At the ML-r2SCAN+rVV10 level, non-crystalline Na₀.₅₉Ba₀.₄₁O₀.₂₈N₀.₂₈ (remark: a learned potential made the glass) shows a Young's modulus of 27.7 GPa. At the ML-r2SCAN+rVV10 with HSE06 band edges level, the SnO₂(100)–Tl(0001) interface shows an electron barrier of -0.70 eV.